Crystal; Symmetry; Functional; Remark; Result
tetragonal CaCo4F4; I4/mmm; ML-r²SCAN; -; elastic constant (C12) 41 GPa
orthorhombic Ag3Sb; Pmmn; ML-r²SCAN; -; reflectance (650 nm) 61 %
monoclinic GdO4Sn2; P2/c; ML-r2SCAN+U; -; elastic constant (C33) 144 GPa
trigonal AuMg2Sc3; P-3m1; ML-r²SCAN; -; absorption of a small sphere in water (400 to 700 nm) 23 μm²/μm³
Y10HfAg2GeRh12; P4/mmm; ML-r²SCAN; -; width of hyperbolic range 0.00 eV
tetragonal Cu3Pd3Sn2; I4; ML-r²SCAN; -; absorption of a small sphere in water (700 to 1350 nm) 3.8 μm²/μm³
hexagonal Ge3Ir6MgSc; P-6m2; ML-r²SCAN; -; interband ε2 (1 eV) 33
amorphous Ta0.74Si0.21Hf0.05O2.37; -; ML-r2SCAN+rVV10; a learned potential made the glass; mean bond length 1.90 Å